triclinic Hf3Gd4O12 (P-1), calculated at 300 K by ML-r2SCAN => κ_L (isotopically pure) 5.5 W/m-K
orthorhombic Fe5Li5As2P3O20 (Pnma), calculated at 300 K by ML-r2SCAN => κ_L (isotopically pure) 2.35 W/m-K
monoclinic ZnAs2 (zinc diarsenide) (P21/c), temperature: 300 by ML-r2SCAN => mean κ_lat at room temperature with no phonon–isotope scattering (r2SCAN phonon BTE) 10.9 W/m-K
Li2Co(SO4)2 (P21/c), at 300 K by ML-r2SCAN+U => κ_L (isotopically pure) 3.03 W/m-K